- Ag2Zr3OF12 in No. 166: ML-r²SCAN hole mass (in the ab plane) 23.8 m_e
- CaMgAuIn3 in No. 140: ML-r²SCAN Debye temperature 217 K
- CaSrBiSbO6 in No. 3: ML-r²SCAN elastic constant (C33) 202 GPa
- KScP2O7(001) surface in No. 14: ML-r²SCAN filled surface states above valence top 0.57 eV